For Na0.8K0.2ScSi2O6: ML-estimated band gap ≈ 6.13 eV

For CaEu2NiGeO6: ML-estimated band gap ≈ 2.79 eV

For SiSRh: ML-estimated band gap ≈ 1.14 eV

For Si0.61Sn0.39: ML-estimated band gap ≈ 0.55 eV

For SrCd0.95Be0.05SnS4: ML-estimated band gap ≈ 2.66 eV

For Pb0.4Ca0.276Ba0.024Sr0.3MoO4: ML-estimated band gap ≈ 3.69 eV

For CsGaHgSe3: ML-estimated band gap ≈ 2.31 eV

For Cs2YCu3S3.96O0.04: ML-estimated band gap ≈ 2.33 eV